1. In(101) on BaWO4(001) (scheelite structure): ML-r2SCAN+rVV10 (remark: this method failed a lab check) W_sep 0.36 J m-2
2. CaCO3(10−14) with a W(110) overlayer: ML-r2SCAN+rVV10 (remark: this method failed a lab check) W_sep 0.85 J m-2
3. CuPd(110) on Mg2SiO4(100) (olivine structure): ML-r2SCAN+rVV10 (remark: this method failed a lab check) W_sep 1.05 J m-2
4. Rh(001) on N-ended TaN(10−12) (tungsten carbide structure): ML-r2SCAN+rVV10 (remark: this method failed a lab check) W_sep 3.14 J m-2
5. NiSi2(111) with a Na(110) overlayer: ML-r2SCAN+rVV10 (remark: this method failed a lab check) W_sep 1.41 J m-2
6. CaTiO3(001) with a Ba(110) overlayer: ML-r2SCAN+rVV10 (remark: this method failed a lab check) W_sep 1.39 J m-2
7. MgGa2O4(001) with a Pb(111) overlayer: ML-r2SCAN+rVV10 (remark: this method failed a lab check) W_sep 0.45 J m-2
8. Fe(110) on AlN(11−20) (wurtzite structure): ML-r2SCAN+rVV10 (remark: this method failed a lab check) W_sep 2.48 J m-2